# ML estimates (not calculations)

When BaNp2Ni3PdS8 (Fmm2) is calculated with ML-DFT (r2SCAN), the estimated E_gap is 0.09 eV.
When monolayer Sb2Te3 on Pd(100) is calculated with ML-r2SCAN+rVV10, the W_ad (unrelaxed) is 2.36 J/m2.
We ran ML-r2SCAN with HSE06 band edges on an YCu2/4H-SiC (0001) Schottky contact (remark: this method failed a lab check) and found that its electron Schottky barrier is 1.31 eV.
We ran ML-r2SCAN+rVV10 on glassy tellurium boron bismuth oxynitride (B/(Te+B+Bi) = 0.25, Bi/(Te+B+Bi) = 0.23, N/(N+O) = 0.11) (remark: a learned potential made the glass) and found that its material density is 5.80 g/cc.
We ran ML-hybrid DFT (HSE06) on the (10-10) facet of MgSc2Ga2O7 (P6_3mc) (from the bulk band edges) and found that its ionisation energy is 6.98 eV.
When the (100) surface of CaCoF4 (I41/a) is calculated with ML-r2SCAN+U+rVV10, the ionisation energy is 6.95 eV.
When the BaxPb1−xSnO3 (x = 0.5)/YInO3 interface, coherently strained to (001)-oriented BaSnO3 is calculated with an ML model of a dielectric-dependent hybrid+SOC (remark: this method failed a lab check), the conduction band offset of YInO3 with respect to Ba0.5Pb0.5SnO3 is 1.74 eV.
We ran ML-r2SCAN+rVV10 on Cs2PS (R-3m) and found that its estimated E_gap is 1.18 eV.
We ran ML-r2SCAN+rVV10 on bilayer AcGeI (remark: this method failed a lab check) and found that its energy per unit area required to separate the layers is 0.225 J/m2.
We ran ML-DFT (r2SCAN) on the (40-1) facet of Zr5B2 (C2/c) and found that its surface formation energy is 2.04 J/m2.
When the (110) facet of NiCoCr4S8 (F-43m) is calculated with ML-RPBE, the DFT (RPBE) adsorption energy for C* is 3.54 eV.
When the (100) facet of NaCl-type ScO is calculated with ML-DFT (r2SCAN), the surface formation energy is 1.04 J/m2.
When the (010) facet of Mn2FeRh3PdSn (Pmn2_1) is calculated with ML-DFT (r2SCAN), the WF is 4.52 eV.
When Cs2KCrBr6 (Fm-3m) is calculated with ML-hybrid DFT (HSE06), the estimated E_gap is 3.30 eV.
We ran ML-DFT (r2SCAN) on the (20-21) facet of TiN (P-62m) and found that its surface formation energy is 2.25 J/m2.
When Rb2Cd4SnS2Br7Cl (P1) is calculated with ML-r2SCAN+rVV10, the hole mass is 2.34 mₑ.
We ran ML-r2SCAN with HSE06's shift on amorphous titanium-arsenic-selenium (43 at.% Ti, 20 at.% As and 37 at.% Se) (remark: a learned potential made the glass; this method failed a lab check) and found that its estimated E_g (Tauc) is 2.05 eV.
When amorphous Si28.2Y5.6Mg1.4O61.5N3.2 is calculated with ML-r2SCAN+rVV10 (remark: a learned potential made the glass), the formation energy per atom is -2.98 eV per atom.
We ran ML-hybrid DFT (HSE06) on KCuRuF6 (C2) and found that its estimated E_gap is 2.15 eV.
When ZnAl2P2S (Pca2_1) is calculated with ML-DFT (r2SCAN), the average lattice thermal conductivity κ_L at 300 K without isotope scattering (Boltzmann transport equation, r2SCAN) is 18.1 W/(m K).
When a V_As^0 center in Al4N3As (P-43m) (arsenic chemical potential at its upper limit) is calculated with ML-r2SCAN+rVV10, the formation energy is 4.10 eV.
When P-4m2 InGaAs2(001) [zincblende (100)] on F-43m BAs(110) is calculated with ML-r2SCAN+rVV10 (remark: this method failed a lab check), the work per unit area to separate the interface into two free surfaces is 0.84 J/m2.
We ran ML-r2SCAN+rVV10 on a tetragonal FePt (001)/orthorhombic CaPtO3 (010) stack (remark: this method failed a lab check) and found that its work per unit area to separate the interface into two free surfaces is 4.33 J/m2.
We ran ML-HSE06+SOC on the GaAs1−xSbx (x = 0.125)/InxGa1−xP (x = 0.6875) interface, coherently strained to (001)-oriented InAs0.5P0.5 (remark: this method failed a lab check) and found that its conduction band offset of In0.6875Ga0.3125P with respect to GaAs0.875Sb0.125 is 0.24 eV.